Estimated by a model fitted to DFT

| compound | symmetry | case | theory | remark | result |
|---|---|---|---|---|---|
| zinc-blende GaAs | F-43m | Ge on Ga's site next to S on As's site | ML-HSE06 | - | complex binding energy for Fermi energy at the valence band edge (isolated defects minus complex) -0.58 eV |
| InP | - | Co–Si complex (Co_i–Si_In) | estimated HSE06 | - | complex binding energy for Fermi energy at the conduction band edge (isolated defects minus complex) -0.29 eV |
| hexagonal La2O3 | P-3m1 | O-vacancy-assisted migration of O-site I, q = +3 | ML-estimated HSE06 | - | migration barrier 2.08 eV |
| monoclinic ZrO2 | - | C–Cu complex (C_i–Cu_Zr) | ML-estimated HSE06 | - | complex binding energy for Cu_Zr^{2-} + C_i^{4+} ⇌ (Cu_Zr-C_i)^{2+} (isolated defects minus complex) 3.37 eV |
| ferroelectric orthorhombic HfO2 | - | Si–Li complex (Si_Hf–Li_Hf) | surrogate HSE06 | - | complex binding energy for Li_Hf^{3-} + Si_Hf^{0} ⇌ (Li_Hf-Si_Hf)^{3-} (isolated defects minus complex) 0.85 eV |
| h-BN | P63/mmc | pair made of Ba replacing B and Cu replacing B | estimated HSE06 | shallow levels aren't counted | (2-/3-) level relative to the valence band maximum 4.32 eV |
| 2H-WS2 | - | K–C complex (K_i–C_S) | ML-estimated HSE06 | - | complex binding energy for neutral defects (isolated defects minus complex) 1.74 eV |
| 2H-MoS2 | P63/mmc | Mg on Mo's site next to S on Mo's site | surrogate HSE06 | - | complex binding energy for Fermi energy at mid-gap (isolated defects minus complex) 0.75 eV |
| zinc-blende SiGe | F-43m | pair made of a vanadium atom occupying a Ge lattice site and a Se atom occupying a Si lattice site, an ordered alloy | ML-HSE06 | - | complex binding energy for Se_Si^{+} + vanadium_Ge^{-} ⇌ (Se_Si-vanadium_Ge)^{0} (isolated defects minus complex) 1.04 eV |
| β-Si3N4 | - | Be–Ge complex (Be_i–Ge_Si) | surrogate HSE06 | - | complex binding energy for Ge_Si^{2-} + Be_i^{0} ⇌ (Ge_Si-Be_i)^{2-} (isolated defects minus complex) 1.08 eV |
| bixbyite In2O3 | Ia-3 | B hopping between interstitial positions, q = -1 | estimated r2SCAN | - | migration barrier 1.94 eV |
| corundum (Al2O3) | - | Cu–Ti complex (Cu_i–Ti_Al) | surrogate HSE06 | shallow levels aren't counted | (2+/+) level relative to the valence band maximum 3.56 eV |
| GaN | - | N–Y complex (N_i–Y_Ga) | ML-predicted HSE06 | shallow levels aren't counted | (3+/2+) level relative to the valence band maximum 0.09 eV |
| 3C-SiC | F-43m | C-vacancy-assisted migration of C-site Hf, q = -1 | ML-predicted r2SCAN | - | migration barrier 5.02 eV |
| InGaZnO4 | P2/m | Sc on Zn's site next to W on In's site, an ordered alloy | ML-predicted HSE06 | shallow levels aren't counted | (4+/3+) level relative to the valence band maximum 1.8 eV |
| MgO | - | Cl–vacancy complex (Cl_i–V_O) | estimated HSE06 | - | complex binding energy for neutral defects (isolated defects minus complex) 1.91 eV |
| Si | - | Mn–C complex (Mn_i–C_i) | ML-HSE06 | - | complex binding energy for C_i^{0} + Mn_i^{0} ⇌ (C_i-Mn_i)^{0} (isolated defects minus complex) 2.25 eV |
| zinc-blende ZnS | F-43m | C–Be complex (C_S–Be_Zn) | ML-HSE06 | shallow levels aren't counted | (-/2-) level relative to the valence band maximum 1.88 eV |
| alpha-quartz GeO2 | P3121 | F on O's site next to interstitial K | ML-predicted HSE06 | - | complex binding energy for F_O^{-} + K_i^{+} ⇌ (F_O-K_i)^{0} (isolated defects minus complex) 1.5 eV |
| monoclinic HfZrO4 | Pc | Fe–Mg complex (Fe_i–Mg_Hf), an ordered alloy | estimated HSE06 | - | complex binding energy for neutral defects (isolated defects minus complex) 5.58 eV |
| alpha-quartz SiO2 | P3221 | P on Si's site next to Sr on Si's site | estimated HSE06 | shallow levels aren't counted | (0/-) level relative to the valence band maximum 2.46 eV |
| AlAs | - | C–B complex (C_As–B_Al) | ML-estimated HSE06 | - | complex binding energy for neutral defects (isolated defects minus complex) -0.37 eV |
| beta-Ga2O3 | C2/m | Mn–Ge complex (Mn_Ga–Ge_Ga) | estimated HSE06 | - | complex binding energy for Ge_Ga^{+} + Mn_Ga^{+} ⇌ (Ge_Ga-Mn_Ga)^{2+} (isolated defects minus complex) -0.3 eV |
| Ge | - | Ga hopping between interstitial positions, q = +3 | ML-predicted r2SCAN | - | migration barrier 0.81 eV |
| wurtzite ZnO | P63mc | Al on Zn's site next to Ge on Zn's site | ML-estimated HSE06 | shallow levels aren't counted | (3+/2+) level relative to the valence band maximum 1.93 eV |
| rutile TiO2 | P42/mnm | C on Ti's site next to interstitial H | surrogate HSE06 | - | complex binding energy for Fermi energy at mid-gap (isolated defects minus complex) 0.82 eV |
| 2H-WSe2 | P63/mmc | C on W's site next to Ti on W's site | ML-estimated HSE06 | - | complex binding energy for C_W^{-} + Ti_W^{-} ⇌ (C_W-Ti_W)^{2-} (isolated defects minus complex) 0.33 eV |
| AlN | - | O–Ni complex (O_N–Ni_Al) | ML-HSE06 | - | complex binding energy for neutral defects (isolated defects minus complex) 5.02 eV |
| zinc-blende BAs | F-43m | H hopping between interstitial positions, q = -1 | estimated r2SCAN | - | migration barrier 0.97 eV |
| rutile SnO2 | P4_2/mnm | Zn–Ca complex (Zn_Sn–Ca_Sn) | surrogate HSE06 | - | complex binding energy for Fermi energy at the conduction band edge (isolated defects minus complex) -1.5 eV |
| diamond-cubic C | Fd-3m | Zr hopping between interstitial positions, q = +2 | ML-predicted r2SCAN | - | migration barrier 2.64 eV |
| cubic Y2O3 | - | Be–S complex (Be_i–S_O) | ML-estimated HSE06 | - | complex binding energy for S_O^{0} + Be_i^{2+} ⇌ (S_O-Be_i)^{2+} (isolated defects minus complex) 0.28 eV |